Estimated by a model fitted to DFT

[ML-r2SCAN+rVV10] perovskite LaRhO3(001) grown on sulvanite-type Cu3VSe4(110): work of separation W_sep = 1.27 J/m²